Rough figures, taken from calculations and perturbed at random

When a pair made of interstitial sodium and indium on a lattice site (Naᵢ–In_Si) in elemental silicon is calculated with approximate HSE06, the complex binding energy for neutral pair from neutral constituents (positive means attraction) is 1.77 eV. We ran approximate HSE06 on a pair made of interstitial nitrogen and interstitial nitrogen (Nᵢ–Nᵢ) in m-hafnium(IV) oxide (remark: N_i can rearrange into a lower defect) and found that its complex binding energy for Nᵢ (q = -1) + Nᵢ (q = -1) ⇌ (Nᵢ–Nᵢ) (q = -2) (positive means attraction) is 1.49 eV. We ran approximate HSE06 on N on O's site next to Si on Ga's site in beta-Ga2O3 [C2/m] and found that its complex binding energy for N_O (q = +1) + Si_Ga (q = +1) ⇌ (N_O–Si_Ga) (q = +2) (positive means attraction) is -0.53 eV. When a pair made of substitutional gallium on the aluminum site and substitutional carbon on the nitrogen site (Ga_Al–C_N) in aluminium nitride is calculated with approximate HSE06 (remark: C_N–Ga_Al(+5) may not be converged; C_N(+5) may not be converged), the complex binding energy for C_N (q = +5) + Ga_Al (q = 0) ⇌ (C_N–Ga_Al) (q = +5) (positive means attraction) is 0.86 eV. We ran approximate HSE06 on N on O's site next to a vacancy of Al in θ-Al2O3 [C2/m] (remark: N_O–v_Al(+4) may not be converged; N_O–v_Al can rearrange into a lower defect; the host may rearrange around v_Al(+1)) and found that its complex binding energy for N_O (q = +3) + V_Al (q = +1) ⇌ (N_O–V_Al) (q = +4) (positive means attraction) is 6.52 eV. We ran approximate HSE06 on a pair made of a gallium interstitial and substitutional aluminum on the gallium site (Gaᵢ–Al_Ga) in gallium mononitride (remark: Al_Ga–Ga_i(+3) has rearranged away from the named sites) and found that its complex binding energy for Al_Ga (q = 0) + Gaᵢ (q = +3) ⇌ (Al_Ga–Gaᵢ) (q = +3) (positive means attraction) is 0.45 eV. We ran approximate HSE06 on a pair made of substitutional nitrogen on the oxygen site and substitutional germanium on the silicon site (N_O–Ge_Si) in quartz (silicon(IV) oxide) [P3₂21] and found that its complex binding energy for neutral pair from neutral constituents (positive means attraction) is -0.08 eV.